K2Ag2GeS4 (Fddd)
functional: ML-r²SCAN
elastic constant C12: 18 GPa

MgCr2PtSe4O4 (P-43m)
functional: ML-r²SCAN+U
elastic constant C12: 65 GPa

Th6InSi2 (Immm)
functional: ML-r²SCAN
elastic constant C12: 50 GPa

UPdGe (Imm2)
functional: ML-r²SCAN
elastic constant C12: 73 GPa

MgCoIn2F6 (Fm-3m)
functional: ML-r²SCAN
elastic constant C12: 56 GPa

AgPdO(AsO4) (C2/c)
functional: ML-r²SCAN
elastic constant C12: 84 GPa

Cr5Ge4 (I4/m)
functional: ML-r²SCAN
elastic constant C12: 34 GPa

SnCl4 (Fdd2)
functional: ML-r²SCAN
elastic constant C12: 4 GPa

Ta6Ru5Rh (C2/m)
functional: ML-r²SCAN
elastic constant C12: 206 GPa

Ni2W3O8 (P63mc)
functional: ML-r²SCAN+U and HSE06
elastic constant C12: 162 GPa

CrTi2Fe (Fm-3m)
functional: ML-r²SCAN
elastic constant C12: 77 GPa

AgMnAsS3 (P4322)
functional: ML-r²SCAN
elastic constant C12: 34 GPa